These calculated values have been blurred a little, so none is exact

Compound & Symmetry & Case & Functional & Remark & Result \\
\hline
β-Ga2O3 & - & complex of a Cl atom occupying an O site and F on the O site & approximate HSE06 & - & fixed-charge binding energy (q = +2) -0.06 eV \\
monoclinic HfO2 & - & Ca-on-Hf substitution with one F atom in place of a host O atom as its nearest neighbour & approximate HSE06 & at or just beyond a band edge in HSE06 & ε(-1/-2) referenced to the valence band edge 5.35 eV \\
InGaZnO4 & P2/m & Ga vacancy beside Mg in place of one Zn atom, an ordered alloy & approximate HSE06 & the host may rearrange around Mg_Zn–v_Ga(0); the host may rearrange around v_Ga(0); v_Ga can rearrange into a lower defect & binding energy associated with Mg_Zn(0) + v_Ga(0) → Mg_Zn–v_Ga(0) 0.36 eV \\
C & Fd-3m & interstitial Zr carrying total charge 0, diamond-cubic & approximate r2SCAN & r2SCAN's barrier changed by +0.37 eV from the smaller supercell to the larger, so it may not be converged in the cell's size & rate-limiting migration barrier (in all three dimensions) 3.54 eV \\
In2O3 & Ia-3 & Mn atom at an interstitial site with charge +2, bixbyite, unpaired electrons: 5 & approximate HSE06 & - & migration energy (in all three dimensions) 0.84 eV \\
YOF & - & -2 state of vacancy-assisted Hf on Y sites (with V_Y), rhombohedral & approximate HSE06 & - & long-range migration barrier (within the (0 0 1) plane) 3.1 eV \\
monoclinic ZrO2 & P21/c & Hf occupying one Zr site with an extra H atom between lattice sites as its nearest neighbour & approximate HSE06 & - & depth of the +1/-1 level below the CBM 0.77 eV \\
wurtzite ZnO & - & Cu on Zn's site next to a vacancy of O & approximate HSE06 & - & binding energy (positive if they attract) (Fermi level at the conduction band's bottom) 1.14 eV \\
bixbyite Sc2O3 & - & nearest-neighbor pair of an extra, interstitial hydrogen atom and a V_Sc vacancy & approximate HSE06 & the host may rearrange around v_Sc–H_i(+1) & ε(+1/0) referenced to the valence band edge 0.81 eV \\
4H-SiC & P63mc & Be on Si's site next to Ga on Si's site & approximate HSE06 & - & energy of the -1/-2 transition above the valence band top 0.95 eV \\
wurtzite GaN & - & Be occupying one Ga site as a nearest neighbour of a single Cd atom replacing Ga & approximate HSE06 & - & binding energy (attraction positive) for Be_Ga(-1) + Cd_Ga(0) → Be_Ga–Cd_Ga(-1) 0.22 eV \\
fluorite CaF2 & - & one Na atom in place of a host Ca atom and one La atom in place of a host Ca atom side by side & approximate HSE06 & - & binding energy (positive if they attract) (La_Ca(+1) + Na_Ca(-1) → La_Ca–Na_Ca(0)) 0.73 eV \\
rutile TiO2 & P42/mnm & Ga-on-Ti substitution directly beside the O monovacancy & approximate HSE06 & sensitive to the host's soft mode & binding energy (positive if they attract) (Fermi level at the host's own trapped hole's level) 0.41 eV \\
AlN & P63mc & migration of interstitial Ga, wurtzite, charge +1 & approximate HSE06 & - & rate-limiting migration barrier (within the (0 0 1) plane) 0.16 eV \\
zinc-blende ZnTe & - & Cl_Te-N_Te pair & approximate HSE06 & the host may rearrange around Cl_Te–N_Te(-2); the host may rearrange around Cl_Te(-1) & binding energy of the -2 complex -0.09 eV \\
rock-salt MgO & - & complex of substitutional Ga on the Mg sublattice and a vacancy on the Mg site & approximate HSE06 & - & binding energy of the complex formed via Ga_Mg(+1) + v_Mg(-1) → Ga_Mg–v_Mg(0) 0.63 eV \\
diamond cubic Si & - & nearest-neighbor pair of a missing Si atom and As at a Si site & approximate HSE06 & the host may rearrange around v_Si(-2) & binding energy (attraction positive) for As_Si(+1) + v_Si(-2) → As_Si–v_Si(-1) 1.58 eV \\
zinc-blende CdTe & - & Cl-on-Te substitution with the Te monovacancy as its nearest neighbour & approximate HSE06 & the host may rearrange around Cl_Te–v_Te(+1) & energy gain upon Cl_Te(+1) + v_Te(0) → Cl_Te–v_Te(+1) 0.71 eV \\
cubic Y2O3 & Ia-3 & nearest-neighbor pair of nitrogen on the oxygen site and substitutional germanium on the yttrium sublattice & approximate HSE06 & - & binding energy (positive if they attract) (Ge_Y(+1) + N_O(+3) → Ge_Y–N_O(+4)) 1.15 eV \\
ZrSiO4 & I41/amd & interstitial C, q = -2, zircon-type & approximate r2SCAN & - & migration energy (along [1 0 0]) 1.96 eV \\
h-BN & P63/mmc & 1NN complex of C at a site normally held by B with O on the N sublattice & approximate HSE06 & - & binding energy (positive if they attract) (C_B(-1) + O_N(-1) → C_B–O_N(-2)) 1.65 eV \\
theta-Al2O3 & C2/m & Si at a site normally held by Al and the H interstitial side by side & approximate HSE06 & - & binding energy (positive if they attract) (Si_Al(+1) + H_i(-1) → Si_Al–H_i(0)) 1.74 eV \\
α-quartz SiO2 & - & Mg on Si's site next to interstitial Na & approximate HSE06 & the host may rearrange around Mg_Si–Na_i(+1) & ε(+1/0) above the valence band maximum 1.73 eV \\
HfZrO4 & Pc & one N atom in place of a host O atom adjacent to the La_Zr substitutional defect, an ordered alloy & approximate HSE06 & - & fixed-charge binding energy for La_Zr(-1) + N_O(-1) → La_Zr–N_O(-2) -0.27 eV \\